Output of a DFT surrogate for known or invented materials (not simulated directly)

## amorphous Si76Al24 oxynitride with 49% N
ML-r2SCAN+rVV10 results
remark: a learned potential made the glass
density: 2.8 g/cm³